Output of a DFT surrogate for real and hypothetical materials:

Formula & Symmetry & Case & Theory & Remark & E_vac − E_VBM [eV] \\
\hline
MgBaO2 (10-14) surface & R-3m, no. 166 & from the bulk band edges & ML-DFT-HSE06 & - & 4.21 \\
Rb3YSb2O6 (10-10) surface & P-3m1, no. 164 & from the bulk band edges & ML-DFT-HSE06 & - & 4.48 \\
Mg3Sc9Sn3Te3N13 & I-42m & (101) surface, from the bulk band edges & ML-DFT-HSE06 & - & 4.42 \\
Ba5Ta2O9(O2) & C2/c, no. 15 & (11-1) slab, from the bulk band edges & ML-DFT-r2SCAN & - & 3.59 \\
Rb3AsS4 (011) surface & Pnma, no. 62 & from the bulk band edges & ML-DFT-HSE06 & - & 5.18 \\
SrZn2BiSe3F3 & C2/m & (001) surface, from the bulk band edges & ML-DFT-HSE06 & - & 5.67 \\
Sr3PoO6 & R-3 & (21-31) surface, from the bulk band edges & ML-DFT-r2SCAN & - & 5.24 \\
CaAg4GeSb2Se4S5 (10-1) surface & P-1, no. 2 & from the bulk band edges & ML-DFT-HSE06 & - & 5.66 \\
Cd2Sn2Sb3P (001) surface & C2, no. 5 & from the bulk band edges & ML-DFT-HSE06 & - & 4.53 \\
Cd2SiAs4 (120) surface & Pnma, no. 62 & from the bulk band edges & ML-DFT-r2SCAN & - & 4.83 \\
KScTe2O8 (10-12) surface & P-3m1, no. 164 & from the bulk band edges & ML-DFT-HSE06 & - & 8.85 \\
Sr2ZnAsP (100) surface & Pmmn, no. 59 & from the bulk band edges & ML-r2SCAN+rVV10 & - & 3.32 \\
AgAl(SeO4)2 (010) surface & C2/m, no. 12 & from the bulk band edges & ML-DFT-HSE06 & - & 8.85 \\
Cs4RbKSb2 (20-21) surface & P-6m2, no. 187 & from the bulk band edges & ML-r2SCAN+rVV10 & - & 1.88 \\
Ni2Np2O7 (110) surface & C2/m, no. 12 & from the bulk band edges & ML-r2SCAN+U & - & 6.01 \\
Rb3HfF7 & Cm & (010) surface, from the bulk band edges & ML-DFT-HSE06 & - & 7.97 \\
BeMoO4 (110) surface & C2/c, no. 15 & from the bulk band edges & ML-DFT-r2SCAN & - & 8.78 \\
spinel MgCr2S4 (100) surface & - & from the bulk band edges & ML-r2SCAN+rVV10 & - & 6.36 \\
Si3B8P (10-1) surface & Pm, no. 6 & from the bulk band edges & ML-DFT-r2SCAN & - & 5.28 \\
ZnW2S4 (001) surface & C2/c, no. 15 & from the bulk band edges & ML-DFT-HSE06 & - & 4.50 \\
Rb3Ba2Br11 (100) surface & P2_1/c, no. 14 & from the bulk band edges & ML-r2SCAN+rVV10 & - & 6.38 \\
Be2VN3 (110) surface & C2/c, no. 15 & from the bulk band edges & ML-DFT-HSE06 & - & 6.01 \\
Li2Fe2Ru2O9 (01-12) surface & P-3c1, no. 165 & from the bulk band edges & ML-DFT-HSE06 & - & 6.98 \\
PrAsO4 & I41/a & (112) surface, from the bulk band edges & ML-DFT-r2SCAN & 4f levels left out & 7.71 \\
AgC2Se2O6H6 (010) surface & P-1, no. 2 & from the bulk band edges & ML-r2SCAN+rVV10 & - & 5.73 \\
Mn7I3Br9Cl3 (01-11) surface & P3_1, no. 144 & from the bulk band edges & ML-DFT-HSE06 & - & 7.05 \\
CaZn2O2 (112) surface & I4_1/amd, no. 141 & from the bulk band edges & ML-DFT-r2SCAN & - & 4.23 \\
Co2Ta2O7 (001) surface & C2/m, no. 12 & from the bulk band edges & ML-r2SCAN+U & - & 6.68 \\
Ca4FeSbO8 (100) surface & Cmmm, no. 65 & from the bulk band edges & ML-DFT-HSE06 & - & 5.19 \\
Rb2CeP2S7 (20-3) surface & C2, no. 5 & from the bulk band edges & ML-DFT-r2SCAN & - & 4.59 \\
Sr2ZnO3 & C2/c & (10-1) surface, from the bulk band edges & ML-DFT-r2SCAN & - & 3.98 \\
Mg2Zn8InAgTe12 & I-42m & (111) surface, from the bulk band edges & ML-r2SCAN+rVV10 & - & 5.40 \\